Estimates, from a fitted model

For each compound: ML-estimated band gap [electron volts]; ML-estimated atomic volume [Å³]
GaCuTe1.28S0.72 is 1.58, 23.7
AgPN2 is 3.47, 11.02
MnHgGeSe4 is 1.58, 25.5
KTbZnTe3 is 1.73, 33.0
Ba2WS5 is 2.22, 25.7
LuFe3(BO3)4 is 2.54, 9.77
I-42m BaK2SnS4 is 3.29, 28.6
KSmZn2Se4 is 2.40, 26.5
K2.76Cs0.24ZnH5 is 4.64, 18.54
Li3Co2C2N3 is 1.80, 11.11
Ba0.92H0.08HfN2 is 2.10, 17.32
Mg2Ge0.3Si0.7 is 0.75, 21.4
Ta3CdO8 is 3.97, 11.86
Zn0.25Ca0.75O is 5.10, 12.95
Fm-3m Pb0.7Sn0.3S is 0.34, 25.8
Sr3Si3Ag6MoS14 is 1.98, 21.8
Ca0.11Mg0.89S is 4.82, 18.34
EuHoSO2 is 2.32, 16.67
Ge0.64Sn0.36O2 is 4.07, 10.73
Na2TiCu2Se4 is 1.54, 22.1
Ama2 SrHgSiSe4 is 2.61, 27.1
I-42d CuGa0.92In0.08Se2 is 1.61, 22.0
Zn2V1.95P0.05O7 is 2.54, 12.71
Na3BSb2 is 1.54, 28.4
InAs0.75P0.25 is 0.59, 27.2
Bi2Te0.27Se2.73 is 0.34, 28.9
Na2Hg2S3 is 2.44, 23.9
Cd0.5Ga0.8Sb0.5Te0.2 is 0.63, 26.8
ZnCu2SiTe3.85Se0.15 is 1.41, 26.1
Ba3DyRh0.85Ni0.15O6 is 1.99, 16.11
Cs2.82Rb0.18SbS3 is 2.85, 37.2
Ni2NCl is 1.73, 13.45